Surrogate-model predictions

[ML-estimated HSE06] ferroelectric orthorhombic HfO2, N-for-O substitution next to a F interstitial: pair binding energy (N(O)[4+] + F(i)[0] ⇌ (N(O)-F(i))[4+], positive means attraction) = 2.11 eV
[ML-estimated HSE06] 3C-SiC (space group F-43m), B on C's site next to Sc on C's site: pair binding energy (B(C)[−] + Sc(C)[0] ⇌ (B(C)-Sc(C))[−], positive means attraction) = 0.54 eV
[surrogate r²SCAN] Si, migration of the Ti interstitial, q=+2: migration barrier = 1.54 eV
[ML-HSE06] C-type Y2O3, W-for-Y substitution next to an O interstitial: pair binding energy (W(Y)[0] + O(i)[2−] ⇌ (W(Y)-O(i))[2−], positive means attraction) = 0.36 eV
[ML-predicted HSE06] α-Al2O3, Be interstitial next to a Fe interstitial: pair binding energy (Be(i)[2+] + Fe(i)[3+] ⇌ (Be(i)-Fe(i))[5+], positive means attraction) = -1.72 eV
[ML-estimated HSE06] InGaZnO4 (space group P2/m), Nb on Zn's site next to W on In's site, an ordered alloy: pair binding energy (Fermi level in the middle of the gap, positive means attraction) = -1.93 eV
[surrogate HSE06] beta-Ga2O3, F interstitial next to an O interstitial: pair binding energy (F(i)[−] + O(i)[0] ⇌ (F(i)-O(i))[−], positive means attraction) = 0.53 eV
[estimated HSE06] α-quartz GeO2 (space group P3_121, #152), F-for-O substitution next to a Ti-for-Ge substitution: pair binding energy (F(O)[+] + Ti(Ge)[0] ⇌ (F(O)-Ti(Ge))[+], positive means attraction) = 0.42 eV
[ML-estimated HSE06] wurtzite ZnO (space group P63mc), F on O's site next to interstitial Zn: pair binding energy (Fermi level in the middle of the gap, positive means attraction) = -1.17 eV
[ML-HSE06] GaN, Fe-for-Ga substitution next to a Na-for-Ga substitution (remark: shallow levels aren't counted): (0/−) level relative to the valence band maximum = 0.63 eV
[surrogate r²SCAN] CdTe, Mn–vacancy pair moving on the Cd sublattice, q=+1: migration barrier = 1.51 eV
[surrogate HSE06] m-ZrO2, Sn-for-Zr substitution next to an O vacancy: pair binding energy (Sn(Zr)[0] + V(O)[0] ⇌ (Sn(Zr)-V(O))[0], positive means attraction) = 1.98 eV
[estimated HSE06] low quartz (SiO2), K-for-Si substitution next to a Cu interstitial: pair binding energy (Fermi level at the conduction band minimum, positive means attraction) = -0.59 eV
[surrogate HSE06] hafnon (HfSiO4), Ge-for-Hf substitution next to a Si vacancy: pair binding energy (Ge(Hf)[0] + V(Si)[−] ⇌ (Ge(Hf)-V(Si))[−], positive means attraction) = 0.84 eV
[ML-predicted HSE06] InP, Se-for-P substitution next to a vanadium interstitial: pair binding energy (Se(P)[+] + vanadium(i)[+] ⇌ (Se(P)-vanadium(i))[2+], positive means attraction) = -0.23 eV
[estimated HSE06] zinc-blende GaAs (space group F-43m), Se on As's site next to Si on Ga's site: pair binding energy (neutral pair from neutral constituents, positive means attraction) = -0.1 eV
[estimated HSE06] ordered Hf0.5Zr0.5O2 (space group Pc, #7), Cu-for-Hf substitution next to a Li-for-Hf substitution, long-range-ordered alloy (remark: shallow levels aren't counted): (3−/4−) level relative to the valence band maximum = 2.02 eV